Estimated by a model fitted to DFT

* alpha-GaN, single Ti atom replacing Ga with one Mn atom in an interstitial position as its nearest neighbour: ML-estimated HSE06 binding energy (Fermi level at the valence band's top) -1.37 eV
* diamond cubic Si, Au on the Si site paired with Au at a Si site: ML-estimated HSE06 energy released by the reaction Au_Si(0) + Au_Si(+1) → Au_Si–Au_Si(+1) 1.45 eV
* zircon-type HfSiO4, Ge on Hf's site next to Ta on Si's site: surrogate HSE06 binding energy associated with Ge_Hf(-2) + Ta_Si(+1) → Ge_Hf–Ta_Si(-1) 1.53 eV
* wurtzite AlN, Mn_Al-Cl_i complex: ML-HSE06 binding energy of the complex formed via Mn_Al(-1) + Cl_i(+1) → Mn_Al–Cl_i(0) 1.41 eV
* monoclinic ZrO2, substitutional P on the Zr sublattice next to an extra, interstitial Cu atom: ML-predicted HSE06 binding energy (positive if they attract) (Fermi level at the host's own trapped hole's level) 0.35 eV
* β-Ga2O3, La_Ga-Sn_Ga complex: estimated HSE06 energy lowering upon pairing, La_Ga(+1) + Sn_Ga(+1) → La_Ga–Sn_Ga(+2) -0.24 eV
* diamond-cubic Ge (Fd-3m), Bi-on-Ge substitution in the first coordination shell of Pt substituting for Ge: ML-predicted HSE06 binding energy (attraction positive) for Bi_Ge(+1) + Pt_Ge(0) → Bi_Ge–Pt_Ge(+1) 0.22 eV
* β-Si3N4, Li on the Si site beside substitutional Ag on the Si sublattice: ML-predicted HSE06 binding energy of the pair in charge state -1 1.56 eV
* zinc-blende GaAs (F-43m), K_i interstitial beside a S_As substitution: ML-HSE06 defect-pair binding energy for S_As(+1) + K_i(+1) → S_As–K_i(+2) -0.36 eV
* zinc-blende SiGe (F-43m), antimony atom occupying a germanium site beside a nitrogen atom occupying a silicon site, an ordered alloy: surrogate HSE06 energy lowering upon pairing, N_Si(-1) + Sb_Ge(+1) → N_Si–Sb_Ge(0) 1.15 eV
* cassiterite (SnO2), In at a site normally held by Sn and Fe on the Sn sublattice side by side: ML-HSE06 binding energy with pair and constituents neutral 1.08 eV
* alpha-Al2O3 (R-3c), nearest-neighbour configuration of the Mg_Al substitutional defect and the Mg_Al substitutional defect: ML-HSE06 pair binding energy at total charge -2 -0.51 eV
* B1 MgO, La at a Mg site paired with a Sc atom occupying a Mg site: ML-estimated HSE06 neutral complex dissociation energy 0.62 eV
* 3C-SiC, O_Si substitution beside Be on the C site: ML-predicted HSE06 Fermi-level-dependent binding energy at the conduction band's bottom 2.59 eV
* hexagonal La2O3 (P-3m1), complex of P substituting for O and W in place of one La atom: ML-predicted HSE06 binding energy in the neutral charge state 3.02 eV
* Hf0.5Zr0.5O2 in hafnia's polar orthorhombic form, with Hf and Zr in alternate (001) planes, 1NN complex of the Sb-on-Zr substitution with a single La atom replacing Zr: ML-HSE06 energy gain upon La_Zr(-1) + Sb_Zr(-2) → La_Zr–Sb_Zr(-3) -0.08 eV